Estimates, from a fitted model

ML-estimated heat of formation [eV/atom]
HSi2, 0.02
Ag0.6Rb2.4ScF6, -3.34
Rb2As2O7, -1.66
Mn11Pd, -0.09
BiS0.43Se0.57I, -0.38
NaTeO3, -1.48
VCo, -0.18
Zn3BN3, -0.43